Estimates for ideal, clean interfaces

Crystal; Functional; Remark; Result
P63/mmc NiSb(10-11) on Pnma CoB(210); ML-predicted r2SCAN+rVV10; -; work of separation (WoS) 2.9 J/m^2
Cmce CoGe2(110) on Ima2 Sr2In2O5(100); ML-predicted r2SCAN+rVV10; this method failed a lab check: work of separation; work of separation (WoS) 3 J/m^2
Pa-3 CuS2(100)/Fd-3m C(100); ML-predicted r2SCAN+rVV10; this method failed a lab check: work of separation; work of separation (WoS) 2.7 J/m^2
Fm-3m NbC(100) on P-3m1 MgCl2(0001); ML-predicted r2SCAN+rVV10; this method failed a lab check: work of separation; work of separation (WoS) 0.4 J/m^2
Pm-3m ScPt(111)/Fm-3m Au(110); ML-predicted r2SCAN+rVV10; -; work of separation (WoS) 3.5 J/m^2
Pmmn TaNi3(010) on C2/c LaNbO4(22-1); ML-predicted r2SCAN+rVV10; this method failed a lab check: work of separation; work of separation (WoS) 1.7 J/m^2
Ba(110) on Mo2N(001) (anti-anatase structure); ML-predicted r2SCAN+rVV10; this method has passed no lab check, and failed one on pairs that react; interfacial cleavage energy 1.6 J/m^2
P6/mmm NbAu2(10-11) on P63/mmc Co(0001); ML-predicted r2SCAN+rVV10; -; work of separation (WoS) 3.9 J/m^2
Pb(001)/monoclinic tungsten trioxide-type WO3(001); ML-predicted r2SCAN+rVV10; this method failed a lab check: a work of adhesion's change between two substrates; interfacial cleavage energy 0.6 J/m^2
Fm-3m Ac(110)/I4/mmm Ba2SnO4(001); ML-predicted r2SCAN+rVV10; this method failed a lab check: work of separation; work of separation (WoS) 1 J/m^2
P-3m1 Sc2C(0001) on Pm-3m CuAu3(100); ML-predicted r2SCAN+rVV10; -; work of separation (WoS) 3.6 J/m^2
I41md NbAs(101)/Im-3m Cr(100); ML-predicted r2SCAN+rVV10; -; work of separation (WoS) 3.1 J/m^2
Pm-3m TiRe(100) on Fd-3m LaPt2(111); ML-predicted r2SCAN+rVV10; -; work of separation (WoS) 3.7 J/m^2
Cd(0001)/HfO2(−111) (baddeleyite type); ML-predicted r2SCAN+rVV10; this method failed a lab check: a work of adhesion's change between two substrates; interfacial cleavage energy 0.6 J/m^2
R-3 ZnTiO3(0001)/Pnnm InS(010); ML-predicted r2SCAN+rVV10; -; work of separation (WoS) 0.4 J/m^2
Co(0001) on N-ended TaN(11−21) (ε-TaN structure); ML-predicted r2SCAN+rVV10; this method has passed no lab check, and failed one on pairs that react; interfacial cleavage energy 3.4 J/m^2